Machine-learning estimates, not calculations

The N–Be complex (N_i–Be_Ga) in GaN was studied in ML-HSE06, where its pair binding energy (energy released on pairing) for (Be_Ga–N_i)^{+} formed from Be_Ga^{0} + N_i^{+} equals 2.21 eV.
Within ML-estimated HSE06, As on N's site next to Zn on B's site in h-BN is found to have a pair binding energy (energy released on pairing) for (As_N–Zn_B)^{3+} formed from As_N^{2+} + Zn_B^{+} of 3.88 eV.
Within ML-predicted HSE06, the Ge–vacancy pair (V_Si–Ge_Si) in Si is found to have a pair binding energy (energy released on pairing) for (Ge_Si–V_Si)^{0} formed from Ge_Si^{0} + V_Si^{0} of 0.43 eV.
Within ML-estimated r²SCAN, Co hopping between interstitial positions in 4H-SiC (q = +2) is found to have a migration barrier of 2.46 eV.
The Ti–Li complex (Ti_Al–Li_Al) in sapphire (Al2O3) was studied in ML-estimated HSE06 (remark: shallow levels aren't counted), where its (2+/+) level relative to the valence band maximum equals 0.29 eV.
Within ML-predicted HSE06, the Li–Al complex (Li_i–Al_Zr) in monoclinic ZrO2 is found to have a pair binding energy (energy released on pairing) for EF at midgap of 1 eV.
Within ML-predicted HSE06, the Si–Nb complex (Si_Sn–Nb_Sn) in rutile SnO2 (remark: shallow levels aren't counted) is found to have a (2+/+) level relative to the valence band maximum of 0.22 eV.
Within surrogate HSE06, interstitial H next to interstitial Ni in monoclinic HfO2 (P21/c) (remark: shallow levels aren't counted) is found to have a (−/2−) level relative to the valence band maximum of 5.58 eV.
The K–Cl complex (K_i–Cl_O) in cubic In2O3 was studied in ML-predicted HSE06, where its pair binding energy (energy released on pairing) for (Cl_O–K_i)^{2+} formed from Cl_O^{+} + K_i^{+} equals -0.32 eV.
Within ML-predicted HSE06, K on Hf's site next to Te on O's site in HfZrO4 (Pc) (an ordered alloy) is found to have a pair binding energy (energy released on pairing) for (K_Hf–Te_O)^{-} formed from K_Hf^{3-} + Te_O^{2+} of 2.23 eV.